Estimates, from a fitted model

For each compound: ML-estimated E_g [electron volts]; ML-estimated melting point [kelvin]; ML-estimated modulus of elasticity [GPa]; ML-estimated highest phonon frequency [wavenumbers]; ML-estimated heat conductivity [W/(m K)]
Ge$_{24}$F$_{12}$ | 1.27 660 47 334 12.6
K$_2$Cd$_3$Sn$_4$S$_3$O$_{21}$ | 4.03 1300 77 1159 2.05
Ca$_{0.04}$Ba$_{0.96}$NaInO$_3$ | 3.51 1600 110 581 1.80
Sr$_3$Bi | 0.19 1400 36 124 0.92
ErCuTe₂Br₀.₉₅I₀.₀₅O₆ | 2.37 1200 63 831 1.64
MnBC$_5$Br$_2$O$_5$ | 3.79 740 22 2144 2.86
RbI$_3$ | 1.69 520 10 166 0.457
Li$_2$Pt$_3$Se$_2$S$_2$ | 1.16 1200 57 409 4.41
LiSr$_{1.6}$Ba$_{0.4}$SiO$_4$F | 6.79 1800 120 966 1.64
Pb$_{0.94}$Mg$_{0.06}$Se | 0.31 1300 66 56.5 1.33
Tl$_{1.92}$Ag$_{0.08}$SnAs$_2$S$_6$ | 1.67 740 32 370 0.69
B$_{0.25}$Ga$_{0.75}$N | 3.99 1900 330 934 20.0
RbGaAs$_2$O$_7$ | 4.67 1200 90 1017 2.48
SmLaS3 | 2.16 1900 90 322 1.37
Na3Nb3SiSe7S22 | 1.70 740 26 575 1.10
Cd$_{0.2}$Sb$_2$Hg$_{2.8}$TlBr$_3$ | 1.61 590 25 183 0.349
HfN$_2$O | 2.70 1800 240 1033 10.7
Na5CuO4 | 1.57 1200 66 568 4.10
K2Hg3I8 (Cm) | 2.55 530 14 190 0.297
Mn$_{0.1}$Cr$_{0.9}$Si$_2$ | 0.42 1700 350 479 8.6
DyYFe$_2$S$_6$ | 0.77 1500 90 368 1.40
LaHO$_2$ | 5.35 1500 90 2568 4.01
Ba$_{1.6}$Pb$_{2.4}$Br$_6$O | 3.37 880 28 321 0.324
RuO$_4$ | 3.01 320 21 994 3.62